Surrogate-model predictions for real and hypothetical materials

formula & theory & remark & result \\
\hline
Al0.75Ga0.25As/AlAs0.875Sb0.125 on Si0.03Ge0.97(001) & ML-HSE06 with spin–orbit coupling & this method failed a lab check & ΔE$_{v}$ (Al$_{0.75}$Ga$_{0.25}$As relative to AlAs$_{0.875}$Sb$_{0.125}$) -0.1 eV \\
a-Y$_{0.8}$Al$_{0.2}$O$_{1.5}$ deposited on 1L-MoS$_{2}$ & ML-r²SCAN with hybrid band edges & a learned potential made the glass; this method failed a lab check & electron tunneling barrier 3.5 eV \\
a-Ge$_{0.63}$Si$_{0.19}$Sn$_{0.18}$O$_{x}$ & ML-r²SCAN+rVV10 & a learned potential made the glass & elastic modulus 55 GPa \\
calcium fluoride (111) [Fm-3m]/SiC$_{2}$N$_{4}$(100) [Pn-3m] heterostructure, coincidence cell 2 & ML-r²SCAN+rVV10 with HSE06 band edges & - & ΔE$_{v}$ (CaF$_{2}$ relative to SiC$_{2}$N$_{4}$) -2.8 eV \\